Within ML-r²SCAN, Ba₄Cu₃Ta [Pmm2, No. 25] is found to have an estimated band gap of 0.00 eV.